{"compound": "largely disordered ReRu/a-HfO2 interface", "method": "ML-r2SCAN", "remark": "a learned potential made the glass; this method failed a lab check", "effective workfunction Φ_eff [eV]": 4.38}
{"compound": "InPt/a-Al2O3 interface, with 7 O/nm² at the interface", "method": "ML-r2SCAN", "remark": "a learned potential made the glass; this method failed a lab check", "effective workfunction Φ_eff [eV]": 5.60}
{"compound": "crystalline Mo3ZrC4/a-Al2O3 interface", "method": "ML-r2SCAN", "remark": "a learned potential made the glass; this method failed a lab check", "effective workfunction Φ_eff [eV]": 4.04}
{"compound": "Ba3Pt/a-HfO2 interface, with 2 O/nm² at the interface", "method": "ML-r2SCAN", "remark": "a learned potential made the glass; this method failed a lab check", "effective workfunction Φ_eff [eV]": 3.30}
{"compound": "crystalline Al3Ta/a-ZrO2 interface", "method": "ML-r2SCAN", "remark": "a learned potential made the glass; this method failed a lab check", "effective workfunction Φ_eff [eV]": 3.67}
{"compound": "crystalline MoPd/a-SiO2 interface", "method": "ML-r2SCAN", "remark": "a learned potential made the glass; this method failed a lab check", "effective workfunction Φ_eff [eV]": 4.52}
{"compound": "Co3In/a-HfO2 interface, with 2 O/nm² at the interface", "method": "ML-r2SCAN", "remark": "a learned potential made the glass; this method failed a lab check", "effective workfunction Φ_eff [eV]": 4.50}
{"compound": "crystalline NiW on amorphous Al2O3", "method": "ML-r2SCAN", "remark": "a learned potential made the glass; this method failed a lab check", "effective workfunction Φ_eff [eV]": 4.38}